formula, space group, theory, plasma frequency [eV]
FeCoB₈, Pmn2₁, ML-DFT (r2SCAN), 2.20
Y7O2S2, Imm2, ML-DFT (r2SCAN), 1.83